Surrogate-model predictions

{"compound": "cubic indium(III) oxide", "system": "S–F defect pair (S_O–F_i)", "method": "surrogate hybrid DFT (HSE06)", "remark": "shallow levels aren't counted", "transition level above valence band (+3/+1) [eV]": 1.04}
{"compound": "alpha-quartz silica", "system": "Na–Zr defect pair (Na_Si–Zr_Si)", "method": "surrogate hybrid DFT (HSE06)", "remark": "shallow levels aren't counted", "transition level above valence band (0/-1) [eV]": 1.77}
{"compound": "hexagonal lanthana", "system": "Nb–Y defect pair (Nb_La–Y_La)", "method": "estimated hybrid DFT (HSE06)", "remark": "shallow levels aren't counted", "transition level above valence band (0/-1) [eV]": 4.93}
{"compound": "m-hafnia", "system": "Al–Cu defect pair (Al_Hf–Cu_i)", "method": "ML-estimated hybrid DFT (HSE06)", "remark": "shallow levels aren't counted", "transition level above valence band (+2/+1) [eV]": 0.81}
{"compound": "wurtzite zinc oxide", "system": "Li–Ni defect pair (Li_i–Ni_i)", "method": "ML-estimated hybrid DFT (HSE06)", "remark": "shallow levels aren't counted", "transition level above valence band (+3/+2) [eV]": 0.44}
{"compound": "wurtzite gallium nitride", "space_group": "P63mc", "system": "Sc–Cu defect pair (Sc_Ga–Cu_i)", "method": "ML-hybrid DFT (HSE06)", "remark": "shallow levels aren't counted", "transition level above valence band (+2/+1) [eV]": 0.62}
{"compound": "w-aluminum nitride", "system": "Cd–vacancy defect pair (Cd_Al–V_Al)", "method": "surrogate hybrid DFT (HSE06)", "remark": "shallow levels aren't counted", "transition level above valence band (-2/-3) [eV]": 2.85}
{"compound": "MgO", "space_group": "Fm-3m", "system": "As on O's site next to Br on O's site", "method": "ML-predicted hybrid DFT (HSE06)", "remark": "shallow levels aren't counted", "transition level above valence band (0/-2) [eV]": 6.47}
{"compound": "2H-tungsten disulfide", "space_group": "P63/mmc", "system": "La–Si defect pair (La_W–Si_W)", "method": "surrogate hybrid DFT (HSE06)", "remark": "shallow levels aren't counted", "transition level above valence band (+1/0) [eV]": 0.05}
{"compound": "diamond (carbon)", "system": "S–N defect pair (S_C–N_i)", "method": "ML-hybrid DFT (HSE06)", "remark": "shallow levels aren't counted", "transition level above valence band (+1/0) [eV]": 3.53}
{"compound": "HfZrO4", "space_group": "Pc", "system": "Ca on Zr's site next to a vacancy of Zr, an ordered alloy", "method": "surrogate hybrid DFT (HSE06)", "remark": "shallow levels aren't counted", "transition level above valence band (-4/-6) [eV]": 2.42}
{"compound": "2H-tungsten diselenide", "system": "Na–Na defect pair (Na_W–Na_i)", "method": "ML-estimated hybrid DFT (HSE06)", "remark": "shallow levels aren't counted", "transition level above valence band (-2/-3) [eV]": 1.12}